Estimated by a model fitted to DFT

{"compound": "monoclinic HfO2", "system": "complex of an extra, interstitial Cr atom and a H interstitial", "method": "ML-estimated HSE06", "binding energy (positive if they attract) (between neutral defects) [eV]": 2.16}
{"compound": "HfZrO4", "space_group": "Pc", "system": "nearest-neighbour configuration of Sb at a site normally held by Zr and a single P atom replacing O, an ordered alloy", "method": "ML-estimated HSE06", "pair binding energy at total charge 0 [eV]": 1.1}
{"compound": "zinc-blende InP", "system": "single N atom replacing P adjacent to As at a site normally held by In", "method": "surrogate HSE06", "binding energy of the +1 complex [eV]": 0.28}
{"compound": "fluorite CaF2", "system": "Ta on Ca's site next to interstitial Co", "method": "estimated HSE06", "remark": "shallow levels aren't counted", "E(+4/+3) − E_VBM [eV]": 3.77}